Values estimated by a neural network for known or invented materials (not simulated directly)

| formula | symmetry | case | functional | remark | result |
|---|---|---|---|---|---|
| Ag2CdSnSeS3 | Cm | Mn on Sn's site | ML-r2SCAN+rVV10 with HSE06 band edges | further charges may be stable | trap level Et − Ev (+1/0) 0.29 eV |
| Ca₅Sn₂As₆ | Pbam | - | ML-r²SCAN | - | formation enthalpy -1.03 eV per atom |
| Pt (111)/single-layer SnS₂ contact | - | - | ML-r2SCAN+rVV10 | - | ideal work of separation (unrelaxed) 1.68 J m-2 |
| Fe₄Ru₅ | I4/mmm | (0 0 1) surface | ML-RPBE | - | ΔE_CO* (RPBE) -1.70 eV |
| Zn (0001)/YTaO₄ (010) | - | - | ML-r2SCAN+rVV10 with HSE06 band edges | - | electron injection barrier 1.04 eV |
| CsNaS | Cmcm | - | ML-r2SCAN and r2SCAN+rVV10 | - | ion-clamped dielectric constant 3.49 |
| lanthanum borate | Pbcm | (0 2 1) surface, from the bulk band edges | ML-HSE06 | - | ionization energy 7.04 eV |
| Bi₃O₄I | P4/mmm | (0 0 1) surface | ML-r2SCAN+rVV10 | - | ionization energy 6.63 eV |
| cesium chlorate | R3m | - | ML-r2SCAN+U | - | bulk modulus K 18.5 GPa |
| Fe2SnS4 | P-42m | neutral S vacancy, S-rich | ML-r²SCAN | - | formation enthalpy 1.93 eV |
| M'-type GdTaO₄ (010) covered by tetragonal Si₃Ge (110) [diamond structure (100)], coincidence cell 2 | - | - | ML-r2SCAN+rVV10 with HSE06 band edges | 4f levels left out | valence band discontinuity ΔEv (positive if higher in Si₃Ge) 4.53 eV |
| K₃Cu₃P₂ | R-3m | - | ML-r2SCAN+rVV10 | - | me* 0.39 m_0 |